U2Ti2Tl2Ge2O17 (C2) by ML-r²SCAN -> v_m 2.79 km/s
Sc6Se5S (C2/m) by ML-r²SCAN -> v_m 3.52 km/s
Ba4P3H4SeF4 (Pmm2) by ML-r²SCAN -> v_m 2.19 km/s
intermetallic CaY4Zn5 (P4/mmm) by ML-r²SCAN -> v_m 2.92 km/s